compound, symmetry, theory, plasma frequency ω_p [eV]
IrPdZnSn, I-4m2, ML-r2SCAN meta-GGA, 6.33
La2NaGa3, P-3m1, ML-r2SCAN meta-GGA, 2.89
Ni2IrAu, P4/mmm, ML-r2SCAN meta-GGA, 5.34
Mg3Au4Sb4, I4/mmm, ML-r2SCAN meta-GGA, 4.98
AuInNiBi, F-43m, ML-r2SCAN meta-GGA, 6.16
DyCuIn, P-62m, ML-r2SCAN meta-GGA, 3.62
CaZn10Co4Ni3Sn, F-43m, ML-r2SCAN meta-GGA, 2.86
W5Ir2B14, P21/m, ML-r2SCAN meta-GGA, 3.55